Estimates, from a fitted model

Columns: ML-estimated Poisson's ratio; ML-estimated thermal conductivity [W/(m K)]; ML-estimated bulk modulus [GPa]; ML-estimated Debye temperature [K]
MoPdNi, 0.33, 39, 230, 390
LuMn4, 0.18, 5.4, 100, 330
HfNbMo, 0.36, 27, 173, 270
HoAl2Sn2, 0.30, 32, 66, 260
Te2NiIn, 0.30, 3.5, 39.3, 180
Mg0.7Al0.0375In0.1125Li0.15B2, 0.18, 54, 134, 880
ordered TiSn0.5Si0.5, 0.27, 16, 119, 420
FeMn12, 0.23, 6.7, 122, 440
BaCo1.92Ni0.08As2, 0.25, 12, 68, 300
Ti3Si2Sn, 0.24, 9, 130, 510
Zr2Ni0.6Cu0.4, 0.40, 9, 109, 220
Sm0.98Pb0.02I3, 0.27, 0.57, 18.4, 130
Ta2Co3C3N2, 0.29, 14, 275, 470
Ba0.92Ni4Sb2.3Sn9.7, 0.29, 17, 83, 250
RbGdI3Cl, 0.29, 0.58, 14.8, 120
AlSbSe4, 0.25, 1.4, 19.8, 170